Estimated by a model fitted to DFT

Task: estimate the ML-predicted r2SCAN+rVV10 result for a cubic HfRu(110)/tetragonal Sr₃Ti₂O₇(001) stack (remark: this method failed a lab check: work of separation).
Answer: work of separation (WoS) 1.3 J m⁻²

Task: estimate the ML-predicted r2SCAN+rVV10 result for CuZn(110) on YTaO4(−111) (M′-fergusonite structure) (remark: this method failed a lab check: a work of adhesion's change between two substrates).
Answer: interfacial cleavage energy 0.7 J m⁻²

Task: estimate the ML-predicted r2SCAN+rVV10 result for Pnma ScAlO3(001) on R-3m RbLaS2(0001).
Answer: work of separation (WoS) 0.2 J m⁻²

Task: estimate the ML-predicted r2SCAN+rVV10 result for a cubic gallium antimonide (110)/monoclinic niobium pentoxide (100) stack.
Answer: work of separation (WoS) 0.3 J m⁻²

Task: estimate the ML-predicted r2SCAN+rVV10 result for a monoclinic molybdenum dioxide (010)/tetragonal titanium aluminide (101) stack.
Answer: work of separation (WoS) 3.5 J m⁻²

Q: What does ML-predicted r2SCAN+rVV10 give for P6/mmm LaGa2(10-11) on P4/mmm FePd(001)?
A: The work of separation (WoS) is 2.9 J m⁻².

Q: What does ML-predicted r2SCAN+rVV10 give for a tetragonal SrNb₄O₆(001)/cubic iron(II,III) oxide (100) stack?
A: The work of separation (WoS) is 2 J m⁻².

Task: estimate the ML-predicted r2SCAN+rVV10 result for an orthorhombic Fe₃Al₂Si₄(001)/hexagonal tantalum diboride (0001) stack.
Answer: work of separation (WoS) 4.5 J m⁻²

Task: estimate the ML-predicted r2SCAN+rVV10 result for a tetragonal PdHg(101)/rhombohedral Bi₃Se₄(0001) stack.
Answer: work of separation (WoS) 0.6 J m⁻²

Task: estimate the ML-predicted r2SCAN+rVV10 result for a monoclinic tantalum triselenide (102̄)/bcc molybdenum(100) stack.
Answer: work of separation (WoS) 2.6 J m⁻²

Task: estimate the ML-predicted r2SCAN+rVV10 result for a L10 NbIr(100)/orthorhombic calcium zirconate (100) stack (remark: this method failed a lab check: work of separation).
Answer: work of separation (WoS) 2.4 J m⁻²

Q: What does ML-predicted r2SCAN+rVV10 give for the tungsten(110)/SrVO₃(110) interface (remark: this method has passed no lab check, and failed one on pairs that react)?
A: The interfacial cleavage energy is 2.3 J m⁻².

Task: estimate the ML-predicted r2SCAN+rVV10 result for a monoclinic Pt₆Si₅(001)/orthorhombic SrSn(111) stack.
Answer: work of separation (WoS) 2.1 J m⁻²

Task: estimate the ML-predicted r2SCAN+rVV10 result for P21/c Co2Al9(001) on Fm-3m TiN(100).
Answer: work of separation (WoS) 2 J m⁻²

Q: What does ML-predicted r2SCAN+rVV10 give for a tetragonal tungsten monoboride (001)/cubic MgAu(110) stack?
A: The work of separation (WoS) is 2.5 J m⁻².

Task: estimate the ML-predicted r2SCAN+rVV10 result for a tetragonal titanium trialuminide (112)/cubic tin telluride (110) stack (remark: this method failed a lab check: work of separation).
Answer: work of separation (WoS) 1.1 J m⁻²